Estimates, from a fitted model

Columns: ML-estimated refractive index; ML-estimated high-frequency relative permittivity; ML-estimated highest Raman-active frequency [cm⁻¹]; ML-estimated shear modulus [GPa]
Zr0.87Y0.13O1.893 | 2.18 4.72 754 84
Sn5MgNa2S12 | 2.51 5.9 376 19.9
LiCaF3 (Pm-3m) | 1.44 2.10 426 44.7